A fitted model's guesses for possibly hypothetical materials (not first-principles results)

[ML-r²SCAN+U] (011)-oriented K4Fe2O5 surface (space group P21/c, #14), from the bulk band edges: ionization potential = 3.5 eV